Learned estimates of DFT results for possibly hypothetical materials (not simulated directly):

Crystal, Space group, System, Method, Remark, Result
ZnTaO3F, P-1, "tungsten on the tantalum site (WTa), under the most favorable growth conditions for the defect", ML-r2SCAN with HSE06 band edges, further charges may be stable, defect formation energy at mid-gap -0.07 eV
Im-3m Cr(100) on I-4 Cu2ZnGeTe4(001), -, -, ML-r2SCAN+rVV10, this method failed a lab check, work of separation (WoS) 2.11 J/m2
Y, P6/mmm, dilute Mn solute, ML-r2SCAN, -, solution energy relative to the elemental solute 0.51 eV
Y9HgTaWMo4O32, P2, -, ML-r2SCAN, -, bulk modulus B0 130 GPa
lithium strontium vanadate (LiSrVO4), I-4, oxygen vacancy (Vac_O), ML-DD-RSH-CAM, further charges may be stable, charge-state transition level (1-/0) referenced to the VBM 6.78 eV
CuCrLaIr, F-43m, -, ML-r2SCAN, -, bare plasma frequency ωpl 3.34 eV
ErS on CdTe(110), -, -, ML-r2SCAN with HSE06 band edges, this method failed a lab check; 4f levels left out, electron barrier height 0.10 eV
Sr2ZrSe2S2, I4/mmm, -, ML-HSE06, -, ε∞ 6.56
Y3W2SbO12, P2, -, ML-r2SCAN, -, optical dielectric constant calculated with r2SCAN 4.92
Si0.46875Ge0.5Sn0.03125–Ge0.25Si0.75 heterointerface grown on Si(001), -, -, ML-HSE06 + spin-orbit coupling, this method failed a lab check, valence band offset ΔEv (positive if lower in Si0.75Ge0.25) 0.37 eV
ZnSiO3(110)/GeS(100) heterojunction, -, -, ML-r2SCAN+rVV10 with HSE06 band edges, -, valence band offset ΔEv (positive if lower in GeS) -3.58 eV
BeCu contact to AlGaN2(000-1), -, -, ML-r2SCAN with HSE06 band edges, this method failed a lab check, electron barrier height 2.03 eV
C10H16N4O2, P-1, -, ML-r2SCANh, -, static k value 3.69
Ba18Mg3Zn6CdSi3, Pnma, -, ML-r2SCAN+rVV10, -, modulus of rigidity (G) 9.9 GPa
C6H14ClNO3Zn, P-1, -, ML-r2SCAN+rVV10, -, effective hole mass 9.9 m₀
ScNiPtZn, R3, -, ML-PBEsol, -, modulus of rigidity (G) 35.3 GPa
amorphous La41As30Ta29 oxide, -, -, ML-r2SCAN, a learned potential made the glass, E_form -2.98 eV atom⁻¹
"P42/mnm MgF2(100) on F-43m AlSb(111)A, fit 2", -, -, ML-r2SCAN+rVV10, this method failed a lab check, work of separation (WoS) 0.68 J/m2
YHo3As2S3(11-20) slab, R3, -, ML-r2SCAN+rVV10, 4f levels left out, IP 4.57 eV
SrMgAu2Ni2(0 1 1) slab, Imm2, -, an ML model of the study of adsorption in HSE06+D4 (starting from r2SCAN+rVV10's structures), -, adsorption energy ΔE_H calculated with HSE06+D4 -0.81 eV
Na2MnZr2S6, C2/m, -, ML-HSE06, -, predicted band-gap energy 2.08 eV
Nb(110) contact on MgI2(0001), -, -, ML-r2SCAN+rVV10 with HSE06 band edges, this method failed a lab check, electron barrier height 0.73 eV
Ca2GeSe2S2, Ama2, Ca on Se's site, ML-r2SCAN+rVV10 with HSE06 band edges, further charges may be stable, charge-state transition level (1-/0) referenced to the VBM 2.32 eV
1L-MoTe2 with an amorphous Y0.8Zr0.2O1.6 overlayer, -, -, ML-r2SCAN with hybrid band edges, a learned potential made the glass; this method failed a lab check, conduction-edge offset (Y0.8Zr0.2O1.6 relative to MoTe2) 2.74 eV